Estimates, from a fitted model

compound | ML-estimated unit-cell parameter a [nm]
BaAs<sub>9</sub>Ir<sub>2</sub> (P6/mmm), 0.84
Ni45Co5Mn24.41In25.59 (Fm-3m), 0.68
Ba<sub>4</sub>NaSe<sub>8</sub>Mn (I4/mmm), 1.13
intermetallic Tm<sub>4</sub>GaNi (F-43m), 1.08
YCr2Si2 (I4/mmm), 0.389
ZrSbS<sub>3</sub> (R-3), 0.605
lithium rhodium germanide (LiRh<sub>2</sub>Ge) (Fm-3m), 0.613
YSnPd (P-62m), 0.75
Si<sub>0.4</sub>Rh<sub>0.6</sub>C<sub>2</sub> (P6<sub>3</sub>/mmc), 0.377
titanium nickel oxide (TiNi<sub>2</sub>O<sub>4</sub>) (P4<sub>1</sub>22), 0.72
Os0.87Pt0.13 (P63/mmc), 0.313
Mg2Ge0.5Sn0.5 (Fm-3m), 0.65
BaAs (P-62m), 0.92
intermetallic ErAl<sub>11</sub>Ti (I4/mmm), 1.07
F<sub>6</sub>LiTiV (P321), 0.568
rubidium copper oxide (Rb<sub>2</sub>CuO<sub>2</sub>) (I4/mmm), 0.471